Estimates, from a fitted model

For each compound: ML-estimated band gap energy [electron-volts]; ML-estimated shear modulus [GPa]; ML-estimated coefficient of thermal conductivity [W/(cm K)]; ML-estimated Debye temperature Θ_D [K]; ML-estimated volume per atom [Å³]
Ba4As3S8Cl, 2.40 16.5 0.0080 221 27.8
LaTlS2, 2.46 21.0 0.012 195 28.5
K2MoBr4O4, 2.39 7.2 0.008 159 23.9
Sr4HfPb3O12, 2.34 60 0.016 365 14.32
MnNiO2, 3.26 71 0.10 529 9.95
Ti0.21Ge0.79O2, 3.72 110 0.067 687 10.01
In2.1Ga0.9Si0.001N3, 1.42 70 0.29 442 14.09
GdInAg2Hg2Se6, 1.23 17.0 0.0037 158 25.7